Estimated by a model fitted to DFT

Task: estimate the ML-estimated r2SCAN+rVV10 result for Pm-3m TbMg(111) on Pm-3m ThTe(110).
Answer: ideal work of separation 1.64 J/m^2

Q: What does ML-estimated r2SCAN+rVV10 give for lanthanum(111) bonded to lanthanum aluminate (11−20) (remark: this method failed a lab check: a work of adhesion's change between two substrates)?
A: The ideal work of separation is 1.67 J/m^2.

Q: What does ML-estimated r2SCAN+rVV10 give for Fm-3m Pb(111) on P6/mmm SrPd5(0001)?
A: The ideal work of separation is 2.73 J/m^2.

Q: What does ML-estimated r2SCAN+rVV10 give for lithium chloride (100)/barium molybdate (001)?
A: The ideal work of separation is 0.44 J/m^2.